Estimates for ideal, clean interfaces

* RuO2(110) on a Ba2ZnSb2(010) substrate: ML-predicted r²SCAN+rVV10 (remark: this method failed a lab check: work of separation) interfacial work of separation 1.55 J/m^2
* Pt(111)/Al-terminated AlB2(0001) stack: ML-predicted r²SCAN+rVV10 (remark: this method has passed no lab check, and failed one on pairs that react) interfacial work of separation 4.84 J/m^2
* P4/mbm Mo3B2(100) on P4/mmm NbIr(110): ML-predicted r²SCAN+rVV10 interfacial work of separation 5.33 J/m^2
* F-43m HoAuSn(110) on F-43m BeS(110): ML-predicted r²SCAN+rVV10 interfacial work of separation 1.01 J/m^2
* I41/amd LuVO4(100) on Cmcm InI(001): ML-predicted r²SCAN+rVV10 interfacial work of separation 0.58 J/m^2
* WO3(001) on a ZnGeN2(010) substrate: ML-predicted r²SCAN+rVV10 interfacial work of separation 0.9 J/m^2
* V3Sb(110) on a Mo5Si3(110) substrate: ML-predicted r²SCAN+rVV10 interfacial work of separation 5.41 J/m^2
* CrB4(001) on a KO(111) substrate: ML-predicted r²SCAN+rVV10 (remark: this method failed a lab check: work of separation) interfacial work of separation 0.59 J/m^2
* Ta(110) on a SrMg2Sb2(0001) substrate: ML-predicted r²SCAN+rVV10 (remark: this method failed a lab check: work of separation) interfacial work of separation 1.66 J/m^2
* PtSe2(0001) on a monoclinic MoO2(100) substrate: ML-predicted r²SCAN+rVV10 interfacial work of separation 0.5 J/m^2
* RhTe(10-10) on a Nb3Al2C(110) substrate: ML-predicted r²SCAN+rVV10 interfacial work of separation 2.8 J/m^2
* TiAlN2(001) [rock salt (100)] on a Na2Te(110) substrate: ML-predicted r²SCAN+rVV10 (remark: this method failed a lab check: work of separation) interfacial work of separation 0.64 J/m^2
* A15 W(100) on a TiAl(110) substrate: ML-predicted r²SCAN+rVV10 interfacial work of separation 4.45 J/m^2
* Pnma ZrGe(001) on Pnnm Zr2Se(100): ML-predicted r²SCAN+rVV10 interfacial work of separation 1.72 J/m^2
* TiAlN2(110) [rock salt (100)] on a Zr3Te(100) substrate: ML-predicted r²SCAN+rVV10 interfacial work of separation 1.75 J/m^2
* Zr5Si3(0001) on a NbAu2(10-10) substrate: ML-predicted r²SCAN+rVV10 interfacial work of separation 3.86 J/m^2
* TiTc(111) on a CaCN2(01-12) substrate: ML-predicted r²SCAN+rVV10 (remark: this method failed a lab check: work of separation) interfacial work of separation 1.33 J/m^2
* Pmmn Cu3Ge(001) on I41/amd Sn(100): ML-predicted r²SCAN+rVV10 interfacial work of separation 1.56 J/m^2
* Pd7Se2(100) on a Pd5B2(100) substrate: ML-predicted r²SCAN+rVV10 interfacial work of separation 3.31 J/m^2
* P63/mmc Ti2InN(0001) on R-3m CdCN2(01-12): ML-predicted r²SCAN+rVV10 (remark: this method failed a lab check: work of separation) interfacial work of separation 3.43 J/m^2
* PrHg(110) on an YFeO3(110) substrate: ML-predicted r²SCAN+rVV10 (remark: this method failed a lab check: work of separation) interfacial work of separation 2.23 J/m^2
* orthorhombic CaSnO3(010) on a Sr3Ti2O7(001) substrate: ML-predicted r²SCAN+rVV10 interfacial work of separation 2.68 J/m^2
* Fe3Al(100) on an YP(100) substrate: ML-predicted r²SCAN+rVV10 interfacial work of separation 2.61 J/m^2
* Fm-3m Ag(111) on Immm LiC(101): ML-predicted r²SCAN+rVV10 (remark: this method failed a lab check: work of separation) interfacial work of separation 0.54 J/m^2
* Tl2PtCl6(111) on a RbErO2(0001) substrate: ML-predicted r²SCAN+rVV10 interfacial work of separation 0.51 J/m^2
* Fd-3m LiZn(111) on Fm-3m CaF2(111): ML-predicted r²SCAN+rVV10 (remark: this method failed a lab check: work of separation) interfacial work of separation 0.62 J/m^2
* Hf2S(0001) on an YbIn(110) substrate: ML-predicted r²SCAN+rVV10 interfacial work of separation 2.71 J/m^2
* CaTi2O4(001) on a VTc(100) substrate: ML-predicted r²SCAN+rVV10 interfacial work of separation 3.12 J/m^2
* Cu(111) on a CaMg2Sb2(0001) substrate: ML-predicted r²SCAN+rVV10 (remark: this method failed a lab check: work of separation) interfacial work of separation 1.45 J/m^2
* BaSnO3(100) on a CsPbF3(100) substrate: ML-predicted r²SCAN+rVV10 interfacial work of separation 1.32 J/m^2
* AgMg(110)/CaZrO3(001) stack: ML-predicted r²SCAN+rVV10 (remark: this method failed a lab check: a work of adhesion's change between two substrates) interfacial work of separation 1.27 J/m^2
* Ti2AlN(0001) on a Tl(10-10) substrate: ML-predicted r²SCAN+rVV10 interfacial work of separation 2.39 J/m^2